Machine-learning estimates, not calculations

ML-estimated HSE06 predicts that a Ca_Sn substitution paired with interstitial Na in rutile SnO2 [P42/mnm] has a binding energy, neutral complex from neutral partners of 2.79 eV.